These calculated values have been blurred a little, so none is exact.

The approximate r2SCAN+rVV10 with HSE06 band edges data give the valence offset (film less substrate) for cubic BaZrO₃(110)/orthorhombic BaCeO₃(001) as about -0.5 eV.
The approximate r2SCAN+rVV10 with HSE06 band edges value of the valence offset (film less substrate) for tetragonal Si₃Ge(210) [diamond structure (310)]/hexagonal SrAgP(10-12) is 0.2 eV.
The approximate r2SCAN+rVV10 with HSE06 band edges valence offset (film less substrate) for trigonal BaMg₂P₂(0001)/hexagonal WS₂(0001) is about 1.38 eV.
The approximate r2SCAN+rVV10 with HSE06 band edges valence offset (film less substrate) for R-3c CaCO3(10-14) on Pna21 ZnSiN2(010) is -1.34 eV.
Applied to Fm-3m PbSe(111) on P-3m1 Er2O2Se(0001) (remark: 4f levels left out), approximate r2SCAN+rVV10 with HSE06 band edges gives the valence offset (film less substrate) as about 0.8 eV.
